Values estimated by a neural network for possibly hypothetical materials (not simulated directly):

compound  space group  method  lowest plasmon energy ħω_pl [eV]
Ca2PtAu4Ga3  P-4m2  ML-r2SCAN  11.5
Ba2Rh4Si3Sb  R-3m  ML-r2SCAN  12.7
Ba3InGe  Fmmm  ML-r2SCAN  9.2
Y2Pt3As  Fmmm  ML-r2SCAN  13.3
CaNi6In6  P-62m  ML-r2SCAN  12.5
Fe13Ga3  Pm-3m  ML-r2SCAN  17.2
BaRh6Al12  R-3m  ML-r2SCAN  15.9
Ag4Zn4In  I4/mmm  ML-r2SCAN  9.6
LaNi2SnP  P4/nmm  ML-r2SCAN  15.1
Zn2YAgIn  P21/m  ML-r2SCAN  12.1
GeIrSe4  C2/m  ML-r2SCAN+rVV10  20.5
CeZr2Si2  I4/mmm  ML-r2SCAN  15.6
La2PtPd3Ga4  C2/m  ML-r2SCAN  12.8
Ba6Pd5Au  Immm  ML-r2SCAN  7.4
Hf6OF  R32  ML-r2SCAN  15.8
Mg3GePt12  P4/mmm  ML-r2SCAN  21.4
YRh3C  Pm-3m  ML-r2SCAN  11.8
Ca7La9Pt8Rh7  Cm  ML-r2SCAN  10.9
Al4Zn6Ni3Ag  C2/m  ML-r2SCAN  14.6
Ca2Co2Mg  P4/mbm  ML-r2SCAN  9.8
Y2IrPd3Pt4  P-4m2  ML-r2SCAN  11.9
Y3ZrAl8Ni6Ag2  P-3m1  ML-r2SCAN  14.7
Ag2Zn3In  P6/mmm  ML-r2SCAN  10.1
Ti4ZnGa12Si3Ir20  Amm2  ML-r2SCAN  20.7
GaNiGe  Pnna  ML-r2SCAN  16.7
Mn4BiGeC2  P-6m2  ML-r2SCAN  15.4
Hf2Sc3Al8CoIr  P63mc  ML-r2SCAN  16.3
Mn3Ga3Ni2Rh16  C2/m  ML-r2SCAN  18.5
Hf3Ti3CuSb2  P-62m  ML-r2SCAN  17.5
LaAuZn2  Cmcm  ML-r2SCAN  12.0
BaV2Cu20  Fd-3m  ML-r2SCAN  9.6
Mg6Cu16Sn7  Fm-3m  ML-r2SCAN  14.1